Machine-learned estimates follow: all values approximate what the named method would give, and none is a calculation or measurement. Some random noise has been added.

Q: What is the estimated HSE06 binding energy (separated minus paired, all defects neutral) for the first-neighbour pair formed by B on the Ge sublattice and a substitutional F atom in germanium? A: 0.47 eV.
System: SiGe, ordered as zinc blende (the real alloy is random) with Ru occupying one Si site sitting right next to Zr on the Ge sublattice; functional: estimated HSE06; neutral binding energy (referenced to the two isolated neutral defects, positive if pairing is favoured): 1.29 eV.
The estimated HSE06 value of the capture energy (drop in energy on adding one neutral interstitial to the neutral cluster) for Ti at an interstitial site bound to the N3V complex in Si is 1.56 eV.
For Cu at an interstitial site as a nearest neighbour of substitutional Sb on the Ge site in SiGe, the estimated HSE06 neutral binding energy (referenced to the two isolated neutral defects, positive if pairing is favoured) is 0.2 eV.
The table lists the estimated HSE06 pair stabilization energy (energy saved by combining two neutral defects into a neutral complex) for the nearest-neighbour configuration of one Sb atom in place of a host Si atom and Au on the Si sublattice in SiGe (F-43m) as 1.0 eV.
When the Sr-on-Si substitution and one Au atom in place of a host Si atom side by side in SiGe, ordered as zinc blende (the real alloy is random) is treated with estimated HSE06, the pair binding energy (energy of the isolated neutral defects minus that of the neutral pair) is about 0.9 eV.
Turning to the dopant-decorated vacancy Sb4V in Si with Pd at an interstitial site attached, the estimated HSE06 interstitial trapping energy (energy before capture minus energy after, neutral charge states throughout) amounts to 0.90 eV.
Here the interstitial trapping energy (energy before capture minus energy after, neutral charge states throughout) for a complex of one vacancy and two Zn on adjoining lattice sites in silicon after capturing a single Zr interstitial is given by estimated HSE06 as 2.9 eV.
Evaluating the attachment energy (one extra neutral interstitial joining a neutral cluster, positive if bound) for a cluster of three Si substituted next to a vacancy in germanium after capturing a single Na interstitial with estimated HSE06 gives 1.39 eV.
Estimated binding energy (energy released when two neutral defects form a neutral pair) for the Ti interstitial directly beside one Cr atom in an interstitial position in Si (Fd-3m) (estimated HSE06): 1.0 eV.
For Mo at a site normally held by Ge adjacent to a single vanadium atom replacing Ge in Ge (Fd-3m), estimated HSE06 gives the pair binding energy (neutral charge states, negative if unbound) as 2.0 eV.
For the total neutral-cluster binding energy for a single Ga2In2V defect in germanium, the estimated HSE06 value is 3.27 eV.
Result for a vacant site bordered by three Mg and one In in substitutional positions in Si, estimated HSE06 level, total binding energy (energy released on assembling the neutral cluster from isolated neutral defects): about 6.57 eV.
